Formula  Space group  Theory  Spin polarization at the Fermi level [%]
MnTe3  P2_1/c, monoclinic  ML-r2SCAN+rVV10  34
IrPt4Ga  Cmmm, orthorhombic  ML-DFT (r2SCAN)  -2